Estimates, from a fitted model

Columns: ML-estimated band-gap energy [eV]; ML-estimated heat of formation [eV per atom]; ML-estimated total thermal conductivity [W/m·K]; ML-estimated zero-frequency dielectric constant; ML-estimated bulk modulus [gigapascals]
CPt0.15N0.85 [#186], 5.19, 0.42, 7.3, 3.03, 21.6
RbSn4PS8, 2.09, -0.57, 0.67, 21.6, 21.3
Li0.57Ag0.43GaSe2, 2.34, -0.80, 1.13, 8.9, 46.7
Tl2Cu4S3, 1.04, -0.30, 0.59, 23.0, 41.5
Sn4SBr6, 2.63, -0.78, 0.52, 32.2, 20.9
HC0.95Nb0.05O2 [P21/c], 3.66, -1.11, 2.98, 4.49, 15.8
Si0.9Sn0.1, 0.88, -0.01, 21.8, 12.8, 88
MgGa2Se3.85S0.15, 2.89, -0.98, 1.99, 9.2, 41.4
Cs2Rb2B10O17, 6.25, -2.64, 2.38, 5.3, 33.3
Li2In2GeO6, 4.15, -2.05, 5.7, 9.6, 100
La4Fe3S3O16, 3.04, -2.53, 2.22, 12.1, 85
LuIn2.85Ga0.15S6, 1.74, -1.12, 1.25, 18.6, 67
BrO8Se3Sr3, 4.32, -2.08, 1.39, 9.3, 48.7
La1.49Bi0.51S3, 1.54, -1.90, 0.83, 32.8, 64
InSbSe3, 1.24, -0.41, 0.69, 52, 33.5
CsAs2S2.4O1.6, 2.59, -0.91, 0.90, 10.4, 13.9